Estimates, from a fitted model

Columns: ML-estimated incompressibility [GPa]; ML-estimated coefficient of linear thermal expansion [×10⁻⁶ K⁻¹]
CrPdSb is 100 12
F2H4N2Pb is 26 25
Ti2Dy2S7 is 90 14
Ir2Ba5O9 is 120 12
KVFeO5 is 47 17
Ce0.81La0.19O1.8 (Ia-3) is 170 11
Ta0.53W0.47B is 340 5.5
Zr3Ag3P4 is 110 11